ML-r²SCAN gives the calcium magnesium tin germanide CaMg2SnGe (space group I4mm, No. 107) a Young's modulus of 56 GPa.
ML-r²SCAN predicts that Y2Ag6BiO9 (space group Cm) has a Young's modulus of 65 GPa.